Estimates from a network trained on simulations.

When the (100) surface of Ga5O6N (C2/m) is calculated with ML-r2SCAN+rVV10, the ionization energy is 6.84 eV. We ran ML-r²SCAN on TiGeF6 (Cc) and found that its hole mass is 3.01 m_e.